compound & space group & method & states at Fermi level [per eV per atom] \\
\hline
Sc₂SiS & P4/nmm, tetragonal & ML-r2SCAN meta-GGA & 0.21 \\
Zn₂InCr₂ & P4/mbm, tetragonal & ML-r2SCAN meta-GGA & 0.31 \\